Estimates, from a fitted model

# ML-estimated static dielectric constant ε_s; ML-estimated volume per atom [Å³/atom]; ML-estimated linear thermal expansion coefficient [10⁻⁶ K⁻¹]; ML-estimated Debye temperature [K]; ML-estimated band gap [eV]
LiNi0.06Mg0.94VO4, 9 10.73 11.8 610 2.9
Sr4PtZr3Se12, 30 25.4 13.5 220 1.0
Ca4NdIn3O10, 17 14.01 10.0 430 4.2
Ba₅Nb₂Ta₂S₁₅, 37 24.5 17.0 250 1.3
SrCu₁.₀₅Ag₀.₇P₂, 17 18.75 15.8 290 1.2
MgBi₂C₂O₈, 26 12.36 11.5 360 3.5
Ba5Ta2Sb2O15, 21 14.61 9.6 390 4.1
NaTe₂BiO₆, 19 15.95 18.0 250 3.3
Bi₂Mn₄O₁₁, 30 11.57 7.7 420 1.4
Cs₃AuBr₆, 7.5 39.4 39.7 110 1.6
Rb2TeH6SO10, 6.8 12.56 26.6 270 4.6
RbPrO₂, 15 18.94 13.2 320 4.4
Sr₂BiNbO₆ (I4/m), 72 14.66 9.7 350 2.9
ReAsI₈O, 8 37.7 27.9 100 1.1
NaAgWO₄, 9 14.07 17.5 230 3.4
Ba₅Sb₄O₁₅ (P-3c1), 18 14.62 11.8 370 3.8
LuMn₂O₄ (R-3m), 14 11.89 8.1 400 1.4
P₀.₁₃Sb₁.₈₇O₃, 18 16.47 15.0 250 3.4
Ho₂CuS₄ (I4/mmm), 15 21.2 9.9 260 1.4
ScBr₃, 7.3 30.5 23.6 170 4.0
Y3H2Br11, 6.3 30.5 26.9 140 5.1
Cd₀.₈₇Zn₀.₁₃As₂, 17 25.0 7.1 220 1.0
NiBaSe₂O₆, 9 15.03 17.3 300 3.7
Sm4Cr2Si3Se3O11, 12 15.30 6.8 370 2.4
Ca3CuS4, 12 21.2 14.8 370 2.4
BaSb₄O₁₁, 14 13.34 8.3 370 3.4
Bi(AlO₂)₃, 12 11.82 11.3 480 3.8
Sc₃Al₂VO₁₀, 16 10.90 7.4 640 3.4
YbBa₂V₀.₁Ce₀.₀₁₈Nb₀.₉O₆.₀₄, 34 14.71 8.6 400 3.8
NdVGa6O13, 16 11.49 7.4 490 3.3
ordered DyHf₀.₅Ti₁.₅SbO₈, 20 11.85 6.3 470 3.4
Cs4Cu5I6Cl8, 7.1 32.0 30.7 130 1.8